Neural-network predictions for real and hypothetical materials (not calculations)

[ML-r²SCAN] Sm5Si3C (P63/mcm): reflectivity at 633 nm = 43.6 %
[ML-r²SCAN+rVV10] orthorhombic Y6AsTe3S2 (No. 63): Ranganathan–Ostoja-Starzewski anisotropy index = 0.86
[ML-r²SCAN] Y3Ti4Al2Fe (P2): width of the photon-energy range with hyperbolic dispersion = 0.000 eV
[ML-r²SCAN] hexagonal ZrRhPd (No. 194): ħω_p,min = 4.00 eV